Estimates, from a fitted model

Columns: ML-estimated atomic volume [Å³]; ML-estimated rigidity modulus [GPa]; ML-estimated Debye temperature [K]; ML-estimated bulk modulus [GPa]; ML-estimated hardness H [GPa]
Ca2NiZnC2 is 16.95, 41.2, 382, 78, 5.2
Na9ScW6O24 is 14.26, 25.3, 331, 47.4, 3.38
Ta5BPb3 (P63/mcm) is 18.43, 68, 230, 151, 5.6
Na3Gd4C5N3Cl7 is 20.4, 17.0, 239, 39.0, 2.38
Mg0.04Zr1.96Pt is 19.86, 33.2, 199, 147, 6.4
Ba3TbW2O9 is 14.65, 65, 372, 141, 8.4
IrSi2Mg2 is 16.34, 69, 390, 112, 9.2
CaBiSiO4F is 12.87, 52, 409, 100, 5.01
Li2Mg8V4Si3O25 is 10.78, 62, 637, 109, 9.3
PdS2O5 is 14.71, 12.7, 242, 19.2, 3.35
Cs5SnN2O4 is 25.3, 9.3, 147, 23.6, 1.68
K2Zr3OH12 is 11.84, 23.7, 403, 35.3, 2.88
Tb7Te2Pt2 is 26.9, 29.2, 193, 70, 3.18
YbSi2Pt4 is 16.00, 62, 240, 193, 7.1
BaSiINO is 23.0, 20.5, 222, 38.4, 3.81
H4Zr2TiC4O16 is 11.02, 29.7, 434, 50.1, 4.07